{"compound": "Bi1 Ru2 S9", "space_group": "P4/mmm", "method": "ML-r²SCAN", "R(650 nm) [%]": 40.2}
{"compound": "Au1 P2 Sr1 Zn1", "space_group": "I-4m2", "method": "ML-r²SCAN", "imaginary part of the interband dielectric function at 2 eV": 8.5}
{"compound": "RbNa3Pa4O12", "space_group": "Im-3", "method": "ML-r²SCAN shifted to the HSE06 gap + SOC", "Abbe no.": 35.3}
{"compound": "film of hexagonal boron nitride (0001) on rhombohedral NaInSe2 (01-12), coincidence cell 2", "method": "ML-r²SCAN+rVV10 with HSE06 band edges", "conduction band offset of the film with respect to the substrate [eV]": 3.00}
{"compound": "CaZnO2", "space_group": "P4/ncc", "method": "ML-r²SCAN", "splitting between the lowest and second-lowest conduction bands [eV]": 1.63}
{"compound": "Hf1 Nb1 Si1", "space_group": "I4/mmm", "method": "ML-r²SCAN", "cohesion energy calculated with SO coupling [eV atom⁻¹]": 6.40}
{"compound": "Pd1 Sc1", "space_group": "Cmcm", "method": "ML-r²SCAN", "perceptual lightness L*": 75.6}
{"compound": "Al3 As3 Y10", "space_group": "P-62m", "method": "ML-r²SCAN", "hydrostatic bulk modulus [GPa]": 67}
{"compound": "As3 Se1 Th2", "space_group": "Cmcm", "method": "ML-r²SCAN", "R(550 nm) [%]": 39.0}
{"compound": "Al5 Ir1 Zr4", "space_group": "P4/mmm", "method": "ML-r²SCAN", "v_t [km/s]": 3.24}
{"compound": "glassy Hf0.76Nb0.14Zr0.1O2.07", "method": "ML-r²SCAN with HSE06's shift", "remark": "a learned potential made the glass; this method failed a lab check", "real part of the refractive index at 633 nm": 2.137}
{"compound": "C4 Ca3 Ir1", "space_group": "P3", "method": "ML-r²SCAN", "VLT (10 nm film) [%]": 44.1}